Calculated results with some random noise added

Calculations on substitutional C on the O site as a nearest neighbour of substitutional Al on the Hf site in Hf0.5Zr0.5O2 in hafnia's polar orthorhombic form, with Hf and Zr in alternate (001) planes with approximate HSE06 yield a +3/0 level, VBM-referenced of 3.3 eV.
Calculations on a complex of an arsenic atom occupying a gallium site and substitutional indium on the gallium sublattice in zinc-blende GaAs with approximate HSE06 yield a binding energy (positive if they attract) (As_Ga(+2) + In_Ga(0) → As_Ga–In_Ga(+2)) of 0 eV.
Calculations on a vacancy on the O sublattice with a vacant Zr site as its nearest neighbour in monoclinic ZrO2 (P21/c) with approximate HSE06 (remark: the host may rearrange around v_O–v_Zr(+1); the host may rearrange around v_O–v_Zr(0)) yield a ε(+1/0) above the valence band maximum of 1.55 eV.
Calculations on a single Ga atom replacing Al immediately neighbouring the Cu interstitial in sapphire (Al2O3) with approximate HSE06 yield a binding energy (positive if they attract) (Fermi level at mid-gap) of 0.54 eV.
With approximate HSE06, we obtain for C on Si's site next to N on O's site in α-quartz SiO2 (remark: C_Si–N_O(+2) has rearranged away from the named sites) an energy released by the reaction C_Si(+1) + N_O(+1) → C_Si–N_O(+2) of 1.82 eV.
Calculations on Mg occupying one Si site and a single Si atom replacing C on neighbouring sites in 4H-SiC with approximate HSE06 yield a (0/-1) level measured from the valence band maximum of 1.59 eV.
Calculations on a single Nb atom replacing Hf and the Ba-on-Hf substitution on neighbouring sites in monoclinic HfO2 with approximate HSE06 (remark: the host may rearrange around Ba_Hf–Nb_Hf(+1); the host may rearrange around Ba_Hf(0)) yield a binding energy (positive if they attract) (Ba_Hf(0) + Nb_Hf(+1) → Ba_Hf–Nb_Hf(+1)) of -0.02 eV.
Calculations on Ca on Al's site next to a vacancy of Al in wurtzite AlN with approximate HSE06 (remark: the host may rearrange around Ca_Al–v_Al(0); Ca_Al–v_Al can rearrange into a lower defect; v_Al can rearrange into a lower defect) yield a binding energy of the 0 complex of 1.43 eV.
Calculations on the Be_Ga-Ti_Ga complex in β-Ga2O3 (C2/m) with approximate HSE06 yield a charge-conserving binding energy for Be_Ga(-1) + Ti_Ga(+1) → Be_Ga–Ti_Ga(0) of 0.75 eV.
Calculations on S in interstitial configuration [+2] in orthorhombic YF3 with approximate r2SCAN yield a kinetic barrier to long-range diffusion (along [0 1 0]) of 0.93 eV.
Calculations on Li on the Ga site next to substitutional Li on the Ga sublattice in wurtzite GaN with approximate HSE06 (remark: the host may rearrange around Li_Ga–Li_Ga(0); the host may rearrange around Li_Ga–Li_Ga(-1)) yield an energy of the 0/-1 transition above the valence band top of 0.51 eV.
Calculations on an In atom occupying a Ge site next to an In atom occupying a Ge site in diamond-cubic Ge (Fd-3m) with approximate HSE06 yield a binding energy of the complex formed via In_Ge(-1) + In_Ge(-1) + 2 h⁺ → In_Ge–In_Ge(0) of -0.15 eV.
Calculations on a complex of a Pt_Si substitution and S on the Si site in silicon with approximate HSE06 yield a binding energy (positive if they attract) (Fermi level at the conduction band's bottom) of 1.69 eV.
With approximate HSE06, we obtain for the nearest-neighbour configuration of a single Al atom replacing Zn and interstitial H in wurtzite ZnO a binding energy (positive if they attract) (Fermi level at the conduction band's bottom) of -0.81 eV.
With approximate HSE06, we obtain for the N_O-Y_La complex in hexagonal La2O3 a reaction energy gain for N_O(0) + Y_La(0) → N_O–Y_La(0) of 0.1 eV.
Calculations on Fe_int in charge state +2 in MgO (Fm-3m) (rock-salt, unpaired electrons: 4) with approximate r2SCAN yield a migration energy (in all three dimensions) of 0.08 eV.